# Values estimated by a neural network for real and hypothetical materials

V2CuBiAs2Se8 in Amm2 by ML-r2SCAN+rVV10 → T_D 215 K
Y₄CoO₈ in C2/c by ML-r2SCAN+U → valence-band density-of-states effective mass 5.8 m₀
Ge₃Sb₂S in P4/nmm by ML-r2SCAN+rVV10 → root mean square (RMS) electron velocity on the Fermi surface 9.5 ×10⁵ m/s
tetragonal Ba₂SnO₄(001) covered by rock-salt MgO(100) by ML-r2SCAN+rVV10 → interface dipole barrier 1.37 eV
Na₂SrOsO₆ in P2₁/c, at 300 K by ML-DFT (r2SCAN) → median free path ℓ of the phonons that carry heat 10.7 nm
Tl₃GeRhF₁₂ in P3, at 300 K by ML-DFT (r2SCAN) → coherences' conductivity κ_C as a percentage of total lattice thermal conductivity 45.9
Na₂Fe₃F₈ in C2/m by ML-hybrid DFT (HSE06) → maximum local magnetic moment 3.56 μ_B
melt-quenched amorphous hafnium aluminum titanium oxynitride (Al/(Hf+Al+Ti) = 0.28, Ti/(Hf+Al+Ti) = 0.12, N/(N+O) = 0.64) by ML-r2SCAN with HSE06's shift (remark: a learned potential made the glass; this method failed a lab check) → optical constant n at 633 nm 2.479
LaGeTe in P4/nmm by ML-DFT (r2SCAN) → average sound velocity 2.38 km/s
Ti4Fe3Cu in Pmmm by ML-DFT (r2SCAN) → bare Drude plasma energy 4.57 eV
Na₄BeP₂ in Pmn2₁ by ML-r2SCAN+rVV10 → mass per unit volume 1.88 g cm⁻³
KMnO₄ in P2₁/c by ML-r2SCAN shifted to the HSE06 gap → real refractive index (589 nm) 2.15
La8FeGeBi5Te9 in R-3m by ML-r2SCAN+rVV10 → reflectivity for light of wavelength 633 nm 35.6 %
ScRh4Ti2Ge4 in P-3 by ML-DFT (r2SCAN) → bare Drude plasma energy 2.21 eV
SrMn₂I₆ in C2/m by ML-DFT (r2SCAN) → r2SCAN band gap without spin-orbit coupling 3.01 eV
Y₃Ir₂Cu₂Pd₄ in Immm by ML-DFT (r2SCAN) → bulk modulus (K) 140 GPa